At the ML-r²SCAN+rVV10 level, the sodium gallium iodide NaGaI2 [P4/mmm, #123] shows an effective mass of holes of 0.243 mₑ.
According to ML-r²SCAN+rVV10, averaged at 300 K, K2Ac2Si5O14 [Fmm2, #42] has an average effective mass of holes of 9.0 mₑ.
According to ML-DFT-r2SCAN, the calcium zinc molybdenum oxide Ca2ZnMoO6 [P21/c, #14] has an effective mass of holes of 2.58 mₑ.
At the ML-r²SCAN+rVV10 level, the rubidium yttrium zirconium selenide Rb2Y2ZrSe6 [C2/m, #12] shows an effective mass of holes of 0.63 mₑ.
At the ML-DFT-r2SCAN level, WAs6O12 [R-3, #148] shows an effective mass of holes of 2.02 mₑ.
At the ML-r²SCAN+rVV10 level, C5H8BrCuF2NO2 [P21/m, #11] shows an effective mass of holes of 12.1 mₑ.
According to ML-DFT-r2SCAN, the cerium ruthenium hydride CeRuH6 [R-3m, #166] has an effective mass of holes of 4.6 mₑ.
At the ML-r²SCAN+rVV10 level, BaSbCuSe3 [Cmcm, #63] shows an effective mass of holes of 1.15 mₑ.
At the ML-DFT-r2SCAN level, the barium aluminum niobium oxide Ba4AlNbO8 [Cmmm, #65] shows an effective mass of holes of 2.34 mₑ.
At the ML-DFT-r2SCAN level, cesium magnesium phosphate [Pnma, #62] shows an effective mass of holes of 4.8 mₑ.
According to ML-DFT-r2SCAN, AlTe4MoAu [P-4m2, #115] has an effective mass of holes of 0.78 mₑ.
According to ML-DFT-r2SCAN, WTe3O12 [R-3, #148] has an effective mass of holes of 4.3 mₑ.